Surrogate-model predictions

## diamond cubic Si (Fd-3m), iron interstitial paired with a vanadium interstitial
ML-predicted HSE06 results
binding energy (positive if they attract) (between neutral defects): 0.74 eV